Q: What does ML-r2SCAN+rVV10 give for the S (001) surface in C2/m, no. 12?
A: The surface formation energy is 0.11 J m-2.

Q: What does ML-DFT (r2SCAN) give for AlCr2Cu2S6 in C2/m, no. 12?
A: The estimated electronic band gap is 0.79 eV.

Task: estimate the ML-DFT (r2SCAN) result for GeHf2O6 in P4_32_12, no. 96.
Answer: ε_s 16.0

Q: What does ML-r2SCAN with HSE06 band edges give for the point defect Ni(Al) in ordered Al0.5Ga0.5HgS2 in I-4, no. 82 (under the most favorable growth conditions for the defect) (remark: further charges may be stable)?
A: The formation energy with the Fermi level at midgap is 0.66 eV.

Q: What does ML-r2SCAN+rVV10 give for monolayer WSe2 on Zn(10-10)?
A: The unrelaxed work of separation W_sep is 0.40 J m-2.

Task: estimate the ML-r2SCAN with HSE06's shift result for a-Al0.52Sc0.28Si0.2O0.64N0.64 (remark: a learned potential made the glass; this method failed a lab check).
Answer: estimated Tauc gap 4.26 eV

Q: What does ML-HSE06+SOC give for Ge/MgSe on Si0.78125Ge0.21875(001) (remark: this method failed a lab check)?
A: The barrier height for electrons going from Ge to MgSe is 0.15 eV.

Q: What does ML-DFT (r2SCAN) give for a dilute Rh solute in Ir in Im-3m, no. 229?
A: The solution energy relative to the elemental solute is -0.07 eV.

Task: estimate the ML-r2SCAN with hybrid band edges result for an a-Mg0.6Zr0.4O1.4 gate dielectric on ML tungsten disulfide (remark: a learned potential made the glass; this method failed a lab check).
Answer: conduction band discontinuity (Mg0.6Zr0.4O1.4 relative to WS2) 2.57 eV

Q: What does ML-DFT (r2SCAN) give for amorphous 40.5Ta2O5-47.3SrO-12.2Al2O3 (mol%) (remark: a learned potential made the glass)?
A: The zero-frequency dielectric constant is 14.2.

Task: estimate the ML-r2SCAN+rVV10 result for Se3SiTe13V7 in Cm, no. 8.
Answer: ħω_p 1.08 eV

Task: estimate the ML-HSE06+SOC result for the junction between In0.125Al0.875As0.375P0.625 and GaAs0.8125P0.1875 on a (110) InP substrate (remark: this method failed a lab check).
Answer: barrier height for holes going from In0.125Al0.875As0.375P0.625 to GaAs0.8125P0.1875 -0.59 eV

Task: estimate the ML-r2SCAN+rVV10 result for ML bismuth oxychloride contacted by lead(100).
Answer: unrelaxed work of separation W_sep 0.25 J m-2

Q: What does ML-DFT (r2SCAN) give for O14Si4SrTa2 in Amm2, no. 38?
A: The average linear thermal expansion coefficient at 300 K is 1.8 ppm/K.

Q: What does ML-DFT (r2SCAN) give for Pt2Ge on CdS(0001)?
A: The interface energy per unit area is 0.82 J m-2.

Q: What does ML-r2SCAN+rVV10 with HSE06 band edges give for the Fm-3m silver(111)/Pmc2_1 AlGaN2(100) [wurtzite (11-20)] interface (remark: this method failed a lab check)?
A: The Schottky barrier to the conduction band is 2.02 eV.